rhodium aluminum phosphide (RhAlP) in Fm-3m, No. 225, (100)-oriented surface
functional: ML-r²SCAN
specific surface energy: 0.98 J m-2

(001)-oriented Mg14CrCd7Ga3Ag14Te34 surface in P2_1, No. 4
functional: ML-r²SCAN+rVV10
specific surface energy: 0.47 J m-2

(101)-oriented intermetallic CoMg surface in P4/mmm, No. 123
functional: ML-r²SCAN
specific surface energy: 1.35 J m-2

(10-10)-oriented intermetallic SrSc5In3 surface in P6_3/mcm, No. 193
functional: ML-r²SCAN
specific surface energy: 0.99 J m-2

(010)-oriented NbGeCO6 surface in P2_1/c, No. 14
functional: ML-r²SCAN
specific surface energy: 0.35 J m-2

lithium potassium titanium fluoride (LiKTiF6) in P321, No. 150, (11-20)-oriented surface
functional: ML-r²SCAN
specific surface energy: 0.26 J m-2

(01-1)-oriented W24N47Br surface in P1, No. 1
functional: ML-r²SCAN
specific surface energy: 1.37 J m-2

(210)-oriented intermetallic Ir2Ga surface in Pnma, No. 62
functional: ML-r²SCAN
specific surface energy: 1.89 J m-2

(10-10)-oriented intermetallic Mg3Zn surface in P6_3/mmc, No. 194
functional: ML-r²SCAN
specific surface energy: 0.73 J m-2

iron palladium boride (Fe3Pd2B3) in I-42m, No. 121, (310)-oriented surface
functional: ML-r²SCAN
specific surface energy: 1.92 J m-2

(112)-oriented LaYCo2Sn2C surface in Pmm2, No. 25
functional: ML-r²SCAN
specific surface energy: 1.13 J m-2

(10-12)-oriented intermetallic Re7Ir surface in P-3m1, No. 164
functional: ML-r²SCAN
specific surface energy: 3.40 J m-2

(102)-oriented Al2GeS surface in Pna2_1, No. 33
functional: ML-r²SCAN
specific surface energy: 0.76 J m-2

Mo3In8 in C2/m, (31-2) surface
functional: ML-r²SCAN
specific surface energy: 0.99 J m-2

gallium niobium oxide (Ga2Nb4O13) in C2/m, No. 12, (001)-oriented surface
functional: ML-r²SCAN
specific surface energy: 0.74 J m-2

calcium aluminum arsenide (Ca3Al2As4) in C2/c, No. 15, (001)-oriented surface
functional: ML-r²SCAN
specific surface energy: 0.70 J m-2